strontium tungstate [I41/a] by ML-HSE -> high-frequency dielectric constant ε_∞ 3.22
C20H14ClNO2 [P-1] by ML-r2SCAN and r2SCAN+rVV10 -> high-frequency dielectric constant ε_∞ 3.22
Li2CeF6 [P-31m] by ML-HSE -> high-frequency dielectric constant ε_∞ 2.42
ScVSiNiO6 [C2/c] by ML-r2SCAN+U and HSE06 -> high-frequency dielectric constant ε_∞ 3.89
HfMg3Ti3BeN8 [I41/amd] by ML-HSEsol -> high-frequency dielectric constant ε_∞ 8.5
LiSr3RuO6 [R-3c] by ML-HSE -> high-frequency dielectric constant ε_∞ 4.26
C19H16N2 [P21] by ML-HSE -> high-frequency dielectric constant ε_∞ 3.02
Na4Sr3Ca3S12 [P2/c] by ML-r2SCAN and r2SCAN+rVV10 -> high-frequency dielectric constant ε_∞ 4.46